Predictions of a model fitted to DFT for real and hypothetical materials (not first-principles results)

[ML-r2SCAN] Bi2FePdZr2 (I-42d), evaluated at temperature T = 300 K: monoisotopic lattice thermal conductivity = 7.7 W/(m·K)
[ML-r2SCAN] Mg2Cr2SiRh6C (Fm-3m): shear modulus = 95 GPa
[ML-r²SCAN+U and HSE06] As2CaMn3Nb2O14 (C2): electronic dielectric constant = 4.14
[ML-r²SCAN with HSE06's shift] amorphous Te-Ge-Se (32 at.% Ge and 11 at.% Se, balance Te) (remark: a learned potential made the glass; this method failed a lab check): predicted Tauc optical gap = 0.59 eV
[ML-r2SCAN] crystalline FeTa deposited on a-HfO2 (remark: a learned potential made the glass; this method failed a lab check): eWF = 3.89 eV
[ML-r²SCAN+rVV10] amorphous 90.1SnO2·6.6In2O3·3.3Ta2O5 (remark: a learned potential made the glass): density (d) = 6.71 g/cm3
[ML-r2SCAN] Nb3Ni7 (C2/m), (100) slab: γ_surf = 2.55 J/m2
[ML-HSE06] As3O9Ru (C2/c), (001) slab, from the bulk band edges: VBM depth below vacuum = 7.97 eV